Surrogate-model predictions for materials that may not exist:

[ML-DFT (r2SCAN)] Y-Mn-Al-Ag compound YMnAl7Ag3 in Cmcm, no. 63: plasma frequency = 3.18 eV
[ML-DFT (r2SCAN)] Au4PdIrNiMg in P2/m, no. 10: plasma frequency = 4.25 eV
[ML-DFT (r2SCAN)] Cu5Si2S in P21/m, no. 11: plasma frequency = 3.88 eV
[ML-DFT (r2SCAN)] Hf3Rh2Cu3 in P-62m: plasma frequency = 3.75 eV